formula & symmetry & system & method & remark & result \\
\hline
Na4Al3Ge3HO12 & P-43n & (111) surface & ML-r2SCAN meta-GGA & - & valence band maximum below the vacuum level 5.39 eV \\
Fm-3m K2Te(111) on F-43m ErNiSb(110) & - & - & ML-r2SCAN+rVV10 with HSE06 band edges & 4f levels left out & valence band lineup (K$_{2}$Te measured from ErNiSb) -2.40 eV \\
Ni$_{4}$B$_{3}$ in contact with 3C-SiC (110) & - & - & ML-r2SCAN with HSE06 band edges & this method failed a lab check & electron barrier height 0.61 eV \\
Fr$_{2}$Ba$_{3}$RaZn$_{4}$F$_{18}$ & R3m, no. 160 & - & ML-r2SCAN meta-GGA & - & bulk elastic modulus 61 GPa \\
Sr$_{2}$InNbO$_{6}$ & Pm, no. 6 & - & ML-r2SCAN meta-GGA & - & estimated band gap 4.04 eV \\
Ba$_{3}$GeSe$_{4}$ & C222$_{1}$, no. 20 & - & ML-r2SCAN+rVV10 & - & electron effective mass 0.68 m0 \\
film of AlGaN$_{2}$ (010) [wurtzite (10-10)] on Bi$_{2}$O$_{2}$Se (112), coincidence cell 2 & - & - & ML-r2SCAN+rVV10 & this method failed a lab check & work of interfacial separation 1.15 J/m2 \\
C$_{2}$H$_{8}$N$_{4}$O$_{3}$ & P2$_{1}$/c, no. 14 & at 300 K & ML-r2SCAN meta-GGA & - & isotopically pure κ$_{ph}$ 1.93 W/mK \\